potassium thallium sulfide (KTlS) (Pnnm), native Tl interstitial | ML-r²SCAN+rVV10 with HSE06 band edges (remark: further charges may be stable) | transition level above valence band (+1/0) 1.5 eV
lithium uranium oxide (Li4UO5) (I4/m), Li-site Co | ML-HSE06 hybrid DFT (remark: further charges may be stable) | transition level above valence band (+1/0) 2.9 eV
monoclinic strontium metaniobate, Nb-site Fe | ML-DD-RSH-CAM (remark: further charges may be stable) | transition level above valence band (+1/0) 1.2 eV
Mg4P6SeN12 (P212121), As on Se's site | ML-r²SCAN with HSE06 band edges (remark: further charges may be stable) | transition level above valence band (+1/0) 1.0 eV
Sc2S3 (scandium(III) sulfide) (Fddd), S-site F | ML-r²SCAN with HSE06 band edges (remark: further charges may be stable) | transition level above valence band (+1/0) 2.0 eV
zinc calcium oxide (Zn2CaO4) (I4_1/a), O-site N | ML-r²SCAN with HSE06 band edges (remark: further charges may be stable) | transition level above valence band (+1/0) 1.1 eV
strontium indium sulfide (Sr2In2S5) (Ima2), Sr-site La | ML-r²SCAN with HSE06 band edges (remark: further charges may be stable) | transition level above valence band (+1/0) 1.9 eV
magnesium vanadium nitride (Mg2VN3) (Cmc2_1), Mg-site Al | ML-r²SCAN with HSE06 band edges (remark: further charges may be stable) | transition level above valence band (+1/0) 2.6 eV
copper niobium telluride (Cu3NbTe4) (P-43m), Nb antisite on the Cu site | ML-r²SCAN+rVV10 with HSE06 band edges (remark: further charges may be stable) | transition level above valence band (+1/0) 0.6 eV
LaP2O6F (I4/mmm), F vacancy | ML-r²SCAN+rVV10 with HSE06 band edges (remark: further charges may be stable) | transition level above valence band (+1/0) 4.6 eV
gold scandium oxide (Au3ScO6) (P-1), O-site F | ML-HSE06 hybrid DFT (remark: further charges may be stable) | transition level above valence band (+1/0) 1.4 eV
calcium hafnium oxide (Ca2HfO4) (Pbam), O-site N | ML-r²SCAN with HSE06 band edges (remark: further charges may be stable) | transition level above valence band (+1/0) 1.2 eV
Li2O2 (lithium peroxide) (P6_3/mmc), O-site Cl | ML-r²SCAN with HSE06 band edges (remark: further charges may be stable) | transition level above valence band (+1/0) 0.9 eV
KI3 (Pnma), interstitial H | ML-r²SCAN+rVV10 with HSE06 band edges (remark: further charges may be stable) | transition level above valence band (+1/0) 1.1 eV
barium phosphide (BaP10) (Cmc2_1), P-site S | ML-r²SCAN with HSE06 band edges (remark: further charges may be stable) | transition level above valence band (+1/0) 1.3 eV
HfZrPt2Sn2 (Pm), Pt vacancy | ML-r²SCAN with HSE06 band edges (remark: further charges may be stable) | transition level above valence band (+1/0) 0.7 eV
GeO (Pnma), As on Ge's site | ML-r²SCAN+rVV10 with HSE06 band edges (remark: further charges may be stable) | transition level above valence band (+1/0) 1.6 eV
ZnGa2O4 (Fd-3m), F on O's site | ML-r²SCAN with HSE06 band edges (remark: further charges may be stable) | transition level above valence band (+1/0) 4.4 eV
Ca3SiO (Imma), Si-site N | ML-HSE06 hybrid DFT (remark: further charges may be stable) | transition level above valence band (+1/0) 0.4 eV
LaCuMgS3 (Cmcm), La on S's site | ML-DD-RSH-CAM (remark: further charges may be stable) | transition level above valence band (+1/0) 2.0 eV
SrTe (Fm-3m), La on Sr's site | ML-r²SCAN+rVV10 with HSE06 band edges (remark: further charges may be stable) | transition level above valence band (+1/0) 2.4 eV
platinum tin selenide (PtSnSe) (Pca2_1), Se-site Br | ML-HSE06 hybrid DFT (remark: further charges may be stable) | transition level above valence band (+1/0) 0.6 eV
Zn2AlPN4 (P-4m2), N antisite on the Zn site | ML-DD-RSH-CAM (remark: further charges may be stable) | transition level above valence band (+1/0) 1.7 eV
Cu2HgSiSe2S2 (Fmm2), F on Se's site | ML-HSE06 hybrid DFT (remark: further charges may be stable) | transition level above valence band (+1/0) 1.3 eV
In7GaP8 (F-43m), O on P's site | ML-HSE06 hybrid DFT (remark: further charges may be stable) | transition level above valence band (+1/0) 1.2 eV
copper manganese selenide (Cu2Mn3Se4) (Pna2_1), Mn-site Cr | ML-HSE06 hybrid DFT (remark: further charges may be stable) | transition level above valence band (+1/0) 0.1 eV
TiNi4Ge7O20 (Pnma), Ni-site Mg | ML-r²SCAN with HSE06 band edges (remark: further charges may be stable) | transition level above valence band (+1/0) 0.7 eV
strontium niobium nitride (Sr5Nb2N7) (P-1), N vacancy | ML-DD-RSH-CAM (remark: further charges may be stable) | transition level above valence band (+1/0) 2.4 eV
Y4Si2O7S3 (I4_1/amd), Y-site Cr | ML-r²SCAN with HSE06 band edges (remark: further charges may be stable) | transition level above valence band (+1/0) 0.8 eV
indium aluminum arsenide (In3AlAs4) (P-43m), As vacancy | ML-DD-RSH-CAM (remark: further charges may be stable) | transition level above valence band (+1/0) 1.0 eV
M-type terbium tantalate, O-site F | ML-r²SCAN with HSE06 band edges (remark: further charges may be stable; 4f levels left out) | transition level above valence band (+1/0) 4.5 eV
CuGaOS (I2_12_12_1), Cu-site Mg | ML-HSE06 hybrid DFT (remark: further charges may be stable) | transition level above valence band (+1/0) 1.4 eV